Estimates, from a fitted model

# ML-estimated energy gap [eV]; ML-estimated volume per atom [Å³]; ML-estimated formation enthalpy per atom [eV/atom]
Sr2V0.7Ta0.3N3 2.02, 16.42, -1.3
Rb4(ZrSe5)3 1.82, 29.7, -1.1
DyInAsP 1.05, 24.6, -0.9
LiSbTe0.6Se1.4 0.64, 25.0, -0.64
AlH2NCl2 (Pnma, orthorhombic) 6.50, 17.03, -1.2
KGa3Te5 1.43, 32.8, -0.61
Mg0.98Ca0.02O 7.69, 9.41, -3.1
In0.9Ga0.1As 0.48, 27.3, -0.30
CsAlSe2 3.70, 33.7, -1.4
K2.76Cs0.24Ta2AsSe11 1.57, 28.2, -0.79
Cu4Nb2O9 2.39, 11.94, -1.8
Ca2Lu6H4O13 5.56, 11.74, -3.2
SrCr2Te4 0.41, 27.9, -0.79
BaMn2Fe2O8 (I41/acd, tetragonal) 1.37, 12.09, -2.1
EuAg2GeTe4 (I-42m) 1.06, 29.9, -0.57
Li2SiPbS4 2.65, 20.1, -1.1